# Estimates from a network trained on simulations for known or invented materials (not simulated directly)

I4/mmm Pt2Si(112) on Fm-3m TaN(100) | ML-r²SCAN+rVV10 | work function of Pt$_2$Si minus that of TaN: 2.20 eV
Sb$_2$Te(0001)/WSi$_2$(110) interface | ML-r²SCAN+rVV10 | work function of Sb$_2$Te minus that of WSi$_2$: 0.05 eV
Fm-3m Ag(111) on P63/mmc Mo2GaC(0001) | ML-r²SCAN+rVV10 | work function of Ag minus that of Mo$_2$GaC: -0.19 eV
MnPt(101)/body-centered cubic W(110) interface, lattice match 2 | ML-r²SCAN+rVV10 | work function of MnPt minus that of W: -0.03 eV
Cu$_{15}$Si$_4$(100)/AlTi$_4$N$_3$(0001) interface | ML-r²SCAN+rVV10 | work function of Cu$_{15}$Si$_4$ minus that of AlTi$_4$N$_3$: -0.19 eV
Nb$_4$AlC$_3$(0001)/Al(100) interface | ML-r²SCAN+rVV10 | work function of Nb$_4$AlC$_3$ minus that of Al: 0.26 eV
NbPd$_3$(112)/LaSb(100) interface | ML-r²SCAN+rVV10 | work function of NbPd$_3$ minus that of LaSb: 1.09 eV
Pt$_3$Si(110)/Ti$_5$Si$_4$(001) interface | ML-r²SCAN+rVV10 | work function of Pt$_3$Si minus that of Ti$_5$Si$_4$: 1.55 eV
monoclinic MoTe$_2$(001)/NiGe(001) interface | ML-r²SCAN+rVV10 | work function of MoTe$_2$ minus that of NiGe: 0.19 eV
Ti$_6$O(0001)/Mo$_2$N(101) interface | ML-r²SCAN+rVV10 | work function of Ti$_6$O minus that of Mo$_2$N: 0.69 eV
VTc(110)/LaRu$_2$(100) interface | ML-r²SCAN+rVV10 | work function of VTc minus that of LaRu$_2$: 1.06 eV
LaBi(100)/Cu$_3$Sn(001) interface | ML-r²SCAN+rVV10 | work function of LaBi minus that of Cu$_3$Sn: -0.81 eV
Zr$_9$S$_2$(110)/CaTi$_2$O$_4$(001) interface | ML-r²SCAN+rVV10 | work function of Zr$_9$S$_2$ minus that of CaTi$_2$O$_4$: 0.61 eV
In(001)/MnAl(001) interface | ML-r²SCAN+rVV10 | work function of In minus that of MnAl: 0.09 eV
NdMg$_2$(110)/NbAs(001) interface | ML-r²SCAN+rVV10 | work function of NdMg$_2$ minus that of NbAs: -0.85 eV
Nb$_6$C$_5$(021)/Hf(0001) interface | ML-r²SCAN+rVV10 | work function of Nb$_6$C$_5$ minus that of Hf: -0.89 eV
TaIr$_3$(100)/PtTe(0001) interface | ML-r²SCAN+rVV10 | work function of TaIr$_3$ minus that of PtTe: 0.31 eV
Al(100)/Mo$_2$C(101) interface | ML-r²SCAN+rVV10 | work function of Al minus that of Mo$_2$C: 0.21 eV
TiC(100)/Cu$_3$Au(111) interface | ML-r²SCAN+rVV10 | work function of TiC minus that of Cu$_3$Au: -0.38 eV
TiN(100)/NbTe$_4$(110) interface | ML-r²SCAN+rVV10 | work function of TiN minus that of NbTe$_4$: -1.23 eV
Ti(10$\bar{1}$0)/Cu(100) interface, lattice match 2 | ML-r²SCAN+rVV10 | work function of Ti minus that of Cu: -0.61 eV
TiN(100)/Sc$_2$C(0001) interface | ML-r²SCAN+rVV10 | work function of TiN minus that of Sc$_2$C: -1.34 eV
Fd-3m PrPt2(110) on Pbcn Mo2C(101) | ML-r²SCAN+rVV10 | work function of PrPt$_2$ minus that of Mo$_2$C: -0.49 eV
PaN(100)/YPd$_3$(110) interface | ML-r²SCAN+rVV10 | work function of PaN minus that of YPd$_3$: -1.77 eV
In(110)/LaS(100) interface | ML-r²SCAN+rVV10 | work function of In minus that of LaS: 2.06 eV
Fe$_3$O$_4$(111)/Ru(0001) interface | ML-r²SCAN+rVV10 | work function of Fe$_3$O$_4$ minus that of Ru: -0.77 eV
TiSi$_2$(111) [Fddd]/HoTl(100) interface | ML-r²SCAN+rVV10 | work function of TiSi$_2$ minus that of HoTl: 1.16 eV
CoSi$_2$(111)/Ta(100) interface | ML-r²SCAN+rVV10 | work function of CoSi$_2$ minus that of Ta: 1.27 eV
PdSb$_2$(100)/TiGe$_2$(111) interface, lattice match 2 | ML-r²SCAN+rVV10 | work function of PdSb$_2$ minus that of TiGe$_2$: 0.21 eV
Fm-3m Ni(111) on Fd-3m TiW(100) [bcc (100)] | ML-r²SCAN+rVV10 | work function of Ni minus that of TiW: 1.18 eV
P63/mmc PtSb(10-10) on P63/mmc Mg(10-11) | ML-r²SCAN+rVV10 | work function of PtSb minus that of Mg: 0.85 eV
Ta$_4$N$_5$(100)/Pt$_2$Si$_3$(0001) interface | ML-r²SCAN+rVV10 | work function of Ta$_4$N$_5$ minus that of Pt$_2$Si$_3$: -1.00 eV